Crystal & Symmetry & Case & Functional & Remark & Result \\
\hline
ScNi5/SiGe(100) interface & - & - & ML-r2SCAN with HSE06 band edges & this method failed a lab check & Ec − EF at the interface 0.53 eV \\
C9H8N4O2S & P-1 & - & ML-hybrid DFT (HSE06) & - & formation energy from the elements -0.06 eV/atom \\
film of tetragonal TaO2(100) on tetragonal TbPO4(100) & - & - & ML-r2SCAN+rVV10 & this method failed a lab check & ideal work of separation (W_sep) 1.23 J/m2 \\
La(001)/Na2O(111) interface & - & - & ML-r2SCAN+rVV10 with HSE06 band edges & - & Ec − EF at the interface 0.62 eV \\
Li4MnSi2O7 & Cc & - & ML-r2SCAN+U & - & me* 0.57 m_e \\
amorphous B2O3–Y2O3–TiO2 (45.7 mol% B2O3, 26.7 mol% Y2O3, 27.6 mol% TiO2) & - & - & ML-r2SCAN+rVV10 & a learned potential made the glass & Young's modulus of elasticity 84 GPa \\
Fe-Cu-Al compound FeCu2Al4 & I4/mmm & V_Fe× defect, μ_Fe at the Fe-rich limit & ML-DFT (r2SCAN) & - & formation energy E_f 1.39 eV \\
Ag2MgF4 & Cmmm & - & ML-hybrid DFT (HSE06) & - & predicted energy gap 2.98 eV \\
Bi2FeCrO6 & P21/m & - & ML-r2SCAN+U and HSE06 & - & electronic part of the relative permittivity (εel) 6.45 \\
SiPSOF5 & P-1 & - & ML-DFT (r2SCAN) & - & optical dielectric constant calculated with r2SCAN 2.11 \\
Mg4Cd2Te9As2 & C2/m & - & ML-r2SCAN+rVV10 & - & shear modulus G 14.9 GPa \\
MgAl3(NO2)F12 & R-3m & - & ML-r2SCAN+rVV10 & - & formation energy from the elements -3.15 eV/atom \\
rhenium hydride (Re3H) & P63/mmc & - & ML-DFT (PBEsol) & - & shear modulus G 192 GPa \\
thallium hafnium oxide (Tl2HfO3) & P21 & T = 300 K & ML-r2SCAN+rVV10 & - & isotopically pure lattice thermal conductivity 1.00 W m⁻¹ K⁻¹ \\
BaAl2Ge2O8 feldspar & - & - & ML-hybrid DFT (HSE06) & - & electronic part of the relative permittivity (εel) 2.57 \\
cesium indium hydride (CsInH) & R-3m & - & ML-r2SCAN+rVV10 & - & shear modulus G 8.9 GPa \\